Calculated results with some random noise added

baddeleyite-type hafnium oxide, Mg on the Hf site complexed with Y on the Hf site (MgHf–YHf)
functional: approximate DFT-HSE06
association energy (isolated defects minus complex) for neutral pair from neutral constituents: 0.59 eV

α-alumina, La on the Al site complexed with Zr on the Al site (LaAl–ZrAl)
functional: approximate DFT-HSE06
remark: some electrons of La_Al–Zr_Al(-2) may be the host's own
association energy (isolated defects minus complex) for La_{Al}[0] + Zr_{Al}[−1] + e⁻ → (La_{Al}–Zr_{Al})[−2]: 0.91 eV